Estimates, from a fitted model

Columns: ML-estimated band gap [eV]; ML-estimated volume modulus [GPa]; ML-estimated Debye characteristic temperature [kelvin]
Ba₀.₆₄Pb₀.₃₆S, 2.1 41.4 205
CaLaO(PO₄), 6.9 111 481
RbBr₀.₉₇I₀.₀₃, 6.8 13.9 134
CdBiS₀.₆Se₁.₄Br, 1.6 35.4 167
N0.01C0.99, 4.6 376 1974
Ba₅La₄Te₄S₇, 2.5 44.1 204
AgCl₀.₉₉Br₀.₀₁ (Fm3̄m), 3.2 43.5 158
Li₃AsSe₃, 2.2 24.3 218
Al0.04In0.96Sb, 0.29 47.1 207
Bi(CsS)₃, 2.4 14.1 126
LiCa₀.₉₆Sr₀.₀₄AlF₆, 12.3 70 501
TlNbO3, 2.7 69 298
Ni0.02Cu0.98Cl2, 2.2 15.9 179
BaCaFe₂Cu₃O₈, 1.4 98 372
Ag₂KSb, 0.77 31.8 149
Si₀.₀₆Ge₀.₉₄, 0.78 76 371
Li₂In₂Ti₀.₁Si₀.₉S₆, 3.4 34.1 280
CuPb0.1Fe0.9S2, 0.51 68 283
Sr₂MnNbO₆ (P2₁/c), 1.6 147 465
Si0.9Ge0.1O2, 7.7 45.1 551
Li₄Mg₃H₁₀, 4.9 38.6 748
sodium metaantimonite, 2.8 35.7 287
GdMg2H7Pd, 1.5 64 417
PbTe₀.₆O₀.₃₅S₀.₀₄₅Se₀.₀₀₅, 0.65 36.7 152